Estimates, from a fitted model

Columns: ML-estimated band gap energy [eV]; ML-estimated bulk modulus [gigapascals]; ML-estimated indentation hardness [GPa]; ML-estimated static dielectric constant; ML-estimated Debye temperature θ_D [kelvins]
Ga₀.₁₅In₀.₈₅P is 1.6, 71, 5.2, 12.2, 316
TlInO2 is 2.4, 90, 3.05, 23.9, 245
Ir₂Sn₀.₇₅Ge₂.₂₅Se₃ is 0.69, 130, 6.1, 20.7, 292
TiHf₂N₄ is 1.3, 240, 18.2, 65, 527
GaHoO₃ is 5.1, 190, 12.2, 14.1, 495
Rb₂AgBiBr₃.₇₄I₂.₂₆ is 2.1, 21, 0.66, 12.7, 129
K2PdI4O12 is 2.0, 25, 2.24, 8.2, 213
BiSe0.96S0.04Br is 1.6, 25, 0.71, 40.9, 135
TaCsF₆ is 7.8, 13, 1.40, 5.7, 146
W₃S₇Cl₄ is 2.1, 16, 1.32, 6.6, 158
GePd₆O₁₀ is 0.78, 200, 9.1, 15.4, 377
Hf₀.₂Sn₀.₈O₂ is 4.2, 210, 11.7, 14.4, 529
Cs2WO0.98Cl5.02 is 1.2, 13, 1.22, 6.5, 133
Na₀.₅K₀.₅InS₂ is 2.9, 38, 1.43, 11.6, 261
NdCl0.8Br0.2O is 4.8, 80, 2.85, 13.0, 303
YKSe₂ is 3.3, 40, 1.65, 10.7, 256
Ge₂As₁.₈Ga₀.₂Te₂Se₃ is 1.0, 37, 1.14, 54, 197
BiSeF₀.₃I₀.₇ (Pnma) is 1.1, 27, 0.86, 47.7, 133
PbBi₀.₈₅Sb₀.₁₅O₂I is 2.3, 40, 1.26, 35.0, 164
Mg0.74Be0.26SiN2 is 5.9, 200, 16.4, 9.7, 931
FeZn₂AgTe₄ (I4̄2m) is 1.1, 42, 1.67, 11.9, 186
SrPdGe2O6 is 2.2, 90, 7.0, 8.9, 377
AlAs₀.₆Sb₀.₄ is 1.7, 67, 4.87, 11.1, 343
AgK₂PS₄ is 2.8, 23, 1.22, 8.2, 209